# Approximate values from a learned model for real and hypothetical materials

We ran ML-r²SCAN on Sc and S on each other's sites in rhombohedral RaSc3RhS7 in R-3 (charge: 0) and found that its antisite pair formation energy (nearby sites) is 7.0 eV. When the (11-23) surface of CoNi3 in R-3m is calculated with ML-PBEsol, the surface energy is 2.4 J/m². We ran ML-HSE06 on a-SiAlOxNy (Si:Al = 69:31, O:N = 79:21) (remark: a learned potential made the glass) and found that its estimated energy gap including band tails is 4.9 eV. When Ag2CdPdS4 in P2/m is calculated with ML-r2SCAN+U (remark: without LO-TO splitting), the highest-frequency Γ mode without LO–TO splitting is 323 cm^-1. When a N atom occupying a Se lattice site (N_{Se}) in orthorhombic Cu2CdGeTe2Se2 in Fmm2 is calculated with ML-r2SCAN+rVV10 with HSE06 band edges (remark: further charges may be stable), the charge-state transition level (-/0) referenced to the VBM is 0.0 eV. We ran ML-r2SCAN with HSE06 band edges on the ZrB12/Si(100) interface, with segregated H (remark: this method failed a lab check) and found that its n-type Schottky barrier is 0.4 eV. When P4/nmm SrHBr(001) on P41212 SiO2(001) is calculated with ML-r2SCAN+rVV10 (remark: this method failed a lab check), the work of separation (WoS) is 1.0 J/m². We ran ML-DD-RSH-CAM on an O monovacancy (V_{O}) in monoclinic Ba2ZnSi2O7 in C2/c (remark: further charges may be stable) and found that its charge-state transition level (-/0) referenced to the VBM is 7.3 eV.